Surrogate-model predictions for materials that may not exist (not simulated directly):

RuTiS2O2 (space group P6_3/mmc), (10-12) face, from the bulk band edges by ML-r2SCAN => VBM depth below vacuum 5.71 eV
CuGa9LiB3P2N16 (space group I-4) by ML-HSE06 => predicted band gap E_g 2.86 eV
Li2BeGeS4 (space group I-4) by ML-r2SCAN => effective mass (holes) 0.94 mₑ
CrScMg12N10 (space group P2/m), (100) face by ML-r2SCAN => surface energy 1.06 J/m^2
CrGe2Sb2 (space group Ibam) by ML-r2SCAN => predicted band gap E_g 0.00 eV
ScAg on CdTe(001) by ML-r2SCAN => interface energy -0.52 J/m^2
Bi(0001)–monolayer Bi2Te3 interface by ML-r²SCAN+rVV10 => work per unit area to rigidly separate the interface 0.34 J/m^2
InxGa1−xP (x = 0.75)/CdxMg1−xS (x = 0.6875) heterojunction on GaAs(001) by ML-HSE06+SOC (remark: this method failed a lab check) => valence band discontinuity ΔE_v (positive if higher in In0.75Ga0.25P) 1.25 eV